# Neural-network predictions for real and hypothetical materials (not first-principles results)

Cu₅ScO₄ (space group Immm, No. 71) by ML-DFT (r2SCAN) => rigidity modulus 22 GPa
SrZnGe₂ (space group Cmcm, No. 63) by ML-r2SCAN+rVV10 => rigidity modulus 32 GPa
CuNi₅S₄ (space group C2, No. 5) by ML-DFT (r2SCAN) => rigidity modulus 47 GPa
Gd₇Ir₂Se₂ (space group Imm2, No. 44) by ML-DFT (r2SCAN) => rigidity modulus 28 GPa
Ti₆IrSb (space group Pm3̄, No. 200) by ML-DFT (r2SCAN) => rigidity modulus 49 GPa
ScZrSb (space group P4/mmm, No. 123) by ML-DFT (r2SCAN) => rigidity modulus 40 GPa
Sc₃TaAg₂Al₃ (space group P2₁2₁2, No. 18) by ML-DFT (r2SCAN) => rigidity modulus 48 GPa
Zn6Se3S4 (space group Pmm2) by ML-r2SCAN+rVV10 => rigidity modulus 30 GPa
HfMg₆Zr₁₁Ir₂Pt₂ (space group P4̄2m, No. 111) by ML-DFT (r2SCAN) => rigidity modulus 44 GPa
Hf3TaW2TcRuC4 (space group P4mm) by ML-DFT-PBEsol => rigidity modulus 162 GPa
RbCu₉Sn₄ (space group R3̄m, No. 166) by ML-r2SCAN+rVV10 => rigidity modulus 34 GPa
NaH₄AuC₇ (space group Pm, No. 6) by ML-DFT (r2SCAN) => rigidity modulus 19 GPa
Na₂ZnPbO₄ (space group P2/c, No. 13) by ML-r2SCAN+U => rigidity modulus 51 GPa
CsRhPd₂Te₆ (space group P3̄1m, No. 162) by ML-r2SCAN+rVV10 => rigidity modulus 15 GPa
Si₃As (space group C2/m, No. 12) by ML-DFT (r2SCAN) => rigidity modulus 31 GPa
Ba13Mg13Zn2In2 (space group R-3m) by ML-DFT (r2SCAN) => rigidity modulus 12 GPa
ordered PtSn₁.₅Ge₀.₅ (space group Pn3̄m, No. 224) by ML-DFT (r2SCAN) => rigidity modulus 24 GPa
Sc₂Ti₂Si₂W₃ (space group Amm2, No. 38) by ML-DFT (r2SCAN) => rigidity modulus 83 GPa
La3CoMo2O10 (space group Pmmm) by ML-r2SCAN+U => rigidity modulus 66 GPa
Be₆PdPt (space group Pm3̄, No. 200) by ML-DFT (r2SCAN) => rigidity modulus 82 GPa
Ag4Ga2Al (space group P-1) by ML-DFT (r2SCAN) => rigidity modulus 25 GPa
TiPd9In2 (space group I4mm) by ML-DFT (r2SCAN) => rigidity modulus 59 GPa
Cd₃Bi₄Sb₃As₂ (space group P4/m, No. 83) by ML-r2SCAN+rVV10 => rigidity modulus 14 GPa
Al13O9 (space group Pmc21) by ML-r2SCAN+rVV10 => rigidity modulus 50 GPa